Surrogate-model predictions

* crystalline InGaZnO4, with Ga and Zn ordered in rows, As_Zn-Zn_In complex: ML-estimated HSE06 (remark: shallow levels aren't counted) E(+1/0) − E_VBM 2.07 eV
* β-Ga2O3, Si_int(+2): ML-estimated HSE06 energy barrier for diffusion (excluding formation) 0.96 eV
* α-Al2O3, Fe_Al substitution next to a Zr_Al substitution: ML-predicted HSE06 association energy for Fe_Al(-2) + Zr_Al(-1) → Fe_Al–Zr_Al(-3) 0.63 eV
* cuprite (Cu2O), P_O substitutional defect immediately neighbouring As substituting for O: ML-estimated HSE06 (remark: shallow levels aren't counted) E(0/-1) − E_VBM 1.29 eV
* zinc-blende GaAs, complex of a P atom occupying a Ga site and an As vacancy: ML-predicted HSE06 (remark: shallow levels aren't counted) +2/+1 thermodynamic level (from VBM) 0.15 eV
* monoclinic HfO2 (P21/c), Fe-on-Hf substitution directly beside C at an interstitial site: ML-predicted HSE06 binding energy associated with Fe_Hf(-2) + C_i(+4) → Fe_Hf–C_i(+2) 3.72 eV
* ZnS (F-43m), Pd migration by the interstitial mechanism, zinc-blende, charge +2: ML-r2SCAN diffusion barrier 0.76 eV
* rhombohedral LaAlO3, complex of substitutional gallium on the lanthanum sublattice and tin in place of one aluminum atom: estimated HSE06 (remark: shallow levels aren't counted) transition level above valence band (-1/-2) 5.06 eV
* cubic BN, Ga_N substitutional defect in the first coordination shell of Sc substituting for B: ML-predicted HSE06 (remark: shallow levels aren't counted) thermodynamic charge transition level (-1/-2) from the valence band 4.39 eV
* beta-Si3N4, nearest-neighbor pair of an O_i interstitial and Be at a Si site: ML-predicted HSE06 pair binding energy at total charge +1 1.83 eV
* 3C-SiC, vanadium interstitial neighboring a H interstitial: surrogate DFT-HSE06 (remark: shallow levels aren't counted) (2+/+) defect level below the bottom of the conduction band 1.07 eV
* MgO (Fm-3m), In on Mg's site next to Na on Mg's site: ML-estimated HSE06 (remark: shallow levels aren't counted) ε(0/-1) − E_V 6.5 eV
* HfZrO4 (Pc), complex of the Li interstitial and Si substituting for Hf at nearest-neighbour separation, an ordered alloy: ML-estimated HSE06 binding energy of the neutral pair 1.27 eV
* bixbyite Y2O3, substitutional Si on the O sublattice paired with Te at an O site: ML-estimated HSE06 (remark: shallow levels aren't counted) location of ε(+6/+4) above the valence band edge 1.92 eV
* zircon-type HfSiO4, Te_O-Si_i pair: ML-HSE06 energy released by the reaction Te_O(+2) + Si_i(+4) → Te_O–Si_i(+6) -1.59 eV
* wurtzite GaN, Al on Ga's site next to Cl on N's site: surrogate HSE06 (remark: shallow levels aren't counted) +2/0 level, VBM-referenced 2.97 eV
* quartz (SiO2) (P3221), B replacing a Si atom next to substitutional Y on the Si sublattice: surrogate HSE06 (remark: shallow levels aren't counted) 0/-1 level below the conduction band minimum 5.54 eV
* bromellite (BeO), C interstitial and the C-on-O substitution side by side: ML-HSE06 charge-conserving binding energy for C_O(-2) + C_i(-2) → C_O–C_i(-4) -1 eV
* diamond-cubic Ge (Fd-3m), interstitial F immediately neighbouring the Sn_Ge substitutional defect: estimated HSE06 binding energy for all-neutral constituents -0.01 eV
* Sc2O3, +2 state of Be on interstitial sites, bixbyite: ML-estimated r2SCAN energy barrier for diffusion (excluding formation) 1.55 eV
* 2H-AlN, first-neighbour pair formed by C on the Al sublattice and Si occupying one Al site: ML-predicted HSE06 (remark: shallow levels aren't counted) transition level above valence band (+2/+1) 3.39 eV
* hexagonal La2O3, nearest-neighbour configuration of the C-on-O substitution and the Sr-on-La substitution: estimated HSE06 (remark: shallow levels aren't counted) energy of the +3/+1 transition below the conduction band bottom 2.26 eV
* rutile SnO2 (P42/mnm), one In atom in place of a host Sn atom next to one Ni atom in an interstitial position: surrogate HSE06 binding energy (positive if they attract) (between neutral defects) 2.81 eV
* TiN (Fm-3m), N-site I with an adjacent N vacancy, rock-salt: ML-r2SCAN migration energy 3.62 eV